Surrogate-model predictions for real and hypothetical materials:

* Hf(0001) on GeO2(110) (rutile structure): ML-r2SCAN+rVV10 with HSE06 band edges Schottky barrier height for electrons 0.35 eV
* monoclinic CrYTe2O8 (P2/c): ML-r2SCAN+U me* 1.46 m0
* monoclinic AlInTe3 (Cc), Fe substitutional on In: ML-hybrid DFT (HSE06) (remark: further charges may be stable) E(0/1−) - E_VBM 0.34 eV
* Bi (0001)/1L-GeSe: ML-r2SCAN+rVV10 with HSE06 band edges (remark: this method failed a lab check) Schottky barrier height for electrons 0.96 eV
* tetragonal MnNi3O4 (I4/mmm): ML-DFT (r2SCAN) (remark: without LO-TO splitting) highest optical phonon frequency at Γ 505 cm-1
* cubic Au (110) on a trigonal La2O3 (0001) substrate, lattice match 3: ML-r2SCAN+rVV10 with HSE06 band edges (remark: this method failed a lab check) Schottky barrier height for electrons 2.95 eV
* glassy 45La2O3-35.1Y2O3-19.8SiO2 (mol%): an ML model of a learned potential mass density ρm 5.36 g/cm3
* monoclinic Ru3Zn2O8 (C2/m): ML-r2SCAN+U estimated band gap Eg 0.44 eV
* La2MnPd3P4 (P-4m2): ML-DFT (r2SCAN) Drude plasma energy ħΩ_p 2.56 eV
* interface of SrTi0.75Sn0.25O3 with Ba0.5Sr0.5Zr0.25Ti0.75O3, (001) orientation, at the in-plane lattice constant of Sr0.5Pb0.5Hf0.75Sn0.25O3: an ML model of a dielectric-dependent hybrid + spin-orbit coupling (remark: this method failed a lab check) conduction band discontinuity ΔEc (positive if higher in Ba0.5Sr0.5Zr0.25Ti0.75O3) -0.11 eV
* trigonal Sc13SiTe4 (P-3m1): ML-DFT (r2SCAN) Drude plasma energy ħΩ_p 1.64 eV
* monoclinic SiBrCl2 (P2_1/c), (010) face: ML-DFT (r2SCAN) ionisation energy 7.47 eV
* interface of Ga0.8125Al0.1875N with Al0.8125In0.1875N, (0001) orientation, at the in-plane lattice constant of Al0.1875Ga0.8125N: ML-HSE06 + spin-orbit coupling (remark: this method failed a lab check) valence band discontinuity ΔEv (positive if higher in Al0.1875Ga0.8125N) 0.16 eV
* Gd2TiO5 (Pnma): ML-DFT (r2SCAN) G 67 GPa
* glassy 75SiO2-20B2O3-5Li2O (mol%): ML-DFT (r2SCAN) (remark: a learned potential made the glass) static dielectric constant ε0 4.02
* tetragonal TaMoN (001) on a hexagonal KSnAs (10-10) substrate: ML-r2SCAN+rVV10 with HSE06 band edges (remark: this method failed a lab check) Schottky barrier height for electrons 0.76 eV
* hexagonal Rh3PdTi16 (P-6m2): ML-DFT (r2SCAN) E_f -0.31 eV per atom
* glassy Si0.87Na0.13O0.272N1.022: ML-r2SCAN+rVV10 (remark: a learned potential made the glass) formation energy -1.40 eV per atom
* orthorhombic NbIBr4 (Pmmn): ML-HSEsol estimated band gap Eg 1.90 eV
* cubic GaAg2Mg (Fm-3m), (Ga_Mg + Mg_Ga) defect complex, charge: 0: ML-DFT (r2SCAN) formation energy of a close antisite pair 0.44 eV
* melt-quenched amorphous Co54P25Al21: ML-DFT (r2SCAN) (remark: a learned potential made the glass; the modulus is about 15% above a fully relaxed glass's) elastic modulus 177 GPa
* interface of Y0.5La0.5InO3 with CaZrO3, (001) orientation, at the in-plane lattice constant of PbTiO3: an ML model of a dielectric-dependent hybrid + spin-orbit coupling (remark: this method failed a lab check) valence band discontinuity ΔEv (positive if higher in La0.5Y0.5InO3) 0.67 eV
* a-HfO2–crystalline ScZr interface: ML-DFT (r2SCAN) (remark: a learned potential made the glass; this method failed a lab check) eWF 3.46 eV
* BiHf15O32 (P1): ML-DFT (r2SCAN) me* 5.8 m0